Compound; Space group; Functional; Density of states at the Fermi level [per eV per atom]
Ga₆MnRh; I4/mmm; ML-r²SCAN; 0.38